formula  symmetry  theory  result
orthorhombic K₂AgNbS₄  No. 70  ML-r2SCAN+rVV10  me* along c 6.0 m_e
triclinic CuSe₂O₆F₂  No. 2  ML-r2SCAN+U+rVV10  Weiss temperature -11 K
rhombohedral Sr₂Li₄Cd₄GaGe₅  No. 166  ML-r²SCAN  elastic constant C13 21 GPa
orthorhombic La₆NpAtH₄O₁₂  No. 43  ML-r²SCAN  density-of-states mass of conduction electrons 20.1 m_e